Crystal, Symmetry, System, Theory, Remark, Result
LaS2, R-3m, "neutral sulfur vacancy, sulfur-rich environment", ML-DFT (r2SCAN), -, formation energy E_f 0.5 eV
glassy Al0.86Sr0.14O1.43, -, -, ML-r²SCAN+rVV10, a learned potential made the glass, modulus of elasticity 124 GPa
GaAs0.375Sb0.625/In0.5Ga0.5As0.875Sb0.125 on AlAs(001), -, -, ML-HSE06 + spin-orbit coupling, this method failed a lab check, Ec(In0.5Ga0.5As0.875Sb0.125) - Ec(GaAs0.375Sb0.625) -0.6 eV
"GaAs1−xSbx (x = 0.5)/InxGa1−xP (x = 0.3125) heterostructure, coherently strained to (110)-oriented GaSb", -, -, ML-HSE06 + spin-orbit coupling, this method failed a lab check, Ec(In0.3125Ga0.6875P) - Ec(GaAs0.5Sb0.5) -0.1 eV
CrMnAu2, I-4m2, -, ML-DFT (r2SCAN), -, estimated VBM–CBM gap 0.0 eV
SnCeTe4(010) slab, C2/m, -, ML-r²SCAN+rVV10, -, vacuum work function 5.0 eV
W3B2Se9(10-13) slab, P-62m, -, ML-r²SCAN+rVV10, -, γ_surf 1.0 J/m2
amorphous Mg52Bi24B14Ni10 oxide, -, -, ML-r²SCAN with HSE06's shift, a learned potential made the glass; this method failed a lab check, estimated Eg (Tauc) 3.6 eV